Surrogate-model predictions

rhombohedral Ni3S2(01-12) grown on hexagonal HfB2(0001) was studied in ML-estimated r2SCAN+rVV10, where its work of separation equals 4.21 J/m². Within ML-estimated r2SCAN+rVV10, cubic LaNi2(110) grown on cubic FeNi3(100) is found to have a work of separation of 3.6 J/m². B2 HoRh(111) grown on rhombohedral AlF3(0001) was studied in ML-estimated r2SCAN+rVV10 (remark: this method failed a lab check: work of separation), where its work of separation equals 1.73 J/m². Within ML-estimated r2SCAN+rVV10, hexagonal ZrB2(10-11) grown on rhombohedral BaSiF6(11-20) (remark: this method failed a lab check: work of separation) is found to have a work of separation of 0.58 J/m². Within ML-estimated r2SCAN+rVV10, Pm-3m HoTl(110) on P-6m2 WC(10-10) is found to have a work of separation of 3.2 J/m². fluorite-type PtIn2(110) grown on cubic RbCaF3(100) was studied in ML-estimated r2SCAN+rVV10 (remark: this method failed a lab check: work of separation), where its work of separation equals 0.53 J/m². Cmcm YSi(111) on Fm-3m CsF(100) was studied in ML-estimated r2SCAN+rVV10 (remark: this method failed a lab check: work of separation), where its work of separation equals 0.63 J/m². Within ML-estimated r2SCAN+rVV10, zinc-blende ZnTe(111)A grown on trigonal Se(10-10) is found to have a work of separation of 0.27 J/m². cubic MgAg(110) grown on zircon-type HfSiO4(110) was studied in ML-estimated r2SCAN+rVV10 (remark: this method failed a lab check: work of separation), where its work of separation equals 0.83 J/m². tetragonal Sn(100) grown on tetragonal MgSiAs2(110) was studied in ML-estimated r2SCAN+rVV10 (remark: this method failed a lab check: work of separation), where its work of separation equals 0.76 J/m². Within ML-estimated r2SCAN+rVV10, trigonal CaCd2Sb2(0001) grown on trigonal CaZn2P2(0001) is found to have a work of separation of 0.76 J/m².